Values estimated by a neural network for real and hypothetical materials (not first-principles results):

compound, space group, system, functional, remark, result
Tl(0001) on LaAlO3(10−10) (rhombohedral perovskite structure), -, -, ML-r2SCAN+rVV10 with HSE06 band edges, -, electron barrier height 1.44 eV
CdNb2O6 (cadmium metaniobate), No. 147, -, "ML-HSE06, on the structure from r2SCAN", -, HSE06 electronic dielectric constant 4.58
Mg2PPd4Au2, No. 128, -, "ML-r2SCAN, quasi-harmonic to first order", -, α_V/3 at 300 K (r2SCAN) 15.6 ppm/°C
In3AlAs4, P-43m, Li on In's site, "an ML model of the study of a defect (r2SCAN+rVV10, against HSE06's band edges)", further charges may be stable, "defect formation energy (DFE) with E_F at the center of the band gap, under defect-favoring growth conditions 1.48 eV"
Gd2Mn2O7, No. 4, temperature: 300, ML-r²SCAN, -, r2SCAN-BTE orientationally averaged lattice thermal conductivity at 300 K in the isotopically pure limit 4.4 W/m-K
NdIrIn, Pnma, (210) surface, ML-r²SCAN, -, vacuum work function 3.62 eV
BeCdSb4, No. 4, -, ML-r2SCAN+rVV10, -, predicted band-gap energy 0.67 eV
(111)-oriented Ag2CuNbTe4 surface, No. 111, from the bulk band edges, ML-HSE06, -, ionization potential (IP) 5.17 eV
Zr4Mn3As6, No. 63, -, ML-PBEsol, -, bulk resistivity at room temperature 122 μΩ·cm
Rb3LuP2, No. 72, -, ML-r²SCAN, -, static relative permittivity 11.1
a-As45Sb17S38 (at.%), -, -, an ML model of a learned potential, -, ρ 3.97 g cm⁻³
La2Ga3Si, No. 123, -, ML-r²SCAN, -, plasma frequency 4.08 eV